Machine-learning estimates, not calculations

Ti$_2$InN(10$\bar{1}$0)/YGe(111) interface
functional: estimated r²SCAN+rVV10
work of interfacial separation: 1.28 J/m²

CoGa(110)/Nb$_3$Se$_4$(10$\bar{1}$0) interface
functional: estimated r²SCAN+rVV10
work of interfacial separation: 1.54 J/m²

I4/mcm CoSn2(110) on P6/mmm YCo5(11-21)
functional: estimated r²SCAN+rVV10
work of interfacial separation: 2.99 J/m²

titanium diantimonide (112)/TmIn$_3$(111) interface
functional: estimated r²SCAN+rVV10
work of interfacial separation: 1.65 J/m²

zirconium monosilicide (010)/Nb$_3$Au(100) interface
functional: estimated r²SCAN+rVV10
work of interfacial separation: 4.06 J/m²

Si-ended ruthenium monosilicide (111) (caesium chloride structure)/silver(111) interface
functional: estimated r²SCAN+rVV10
remark: this method has passed no lab check, and failed one on pairs that react
work of separation (WoS): 2.3 J/m²

Pna21 CdP2(100) on Immm Na2PtO2(001)
functional: estimated r²SCAN+rVV10
work of interfacial separation: 0.43 J/m²

copper(110)/copper tantalum telluride (110) interface
functional: estimated r²SCAN+rVV10
remark: this method failed a lab check: work of separation
work of interfacial separation: 1.09 J/m²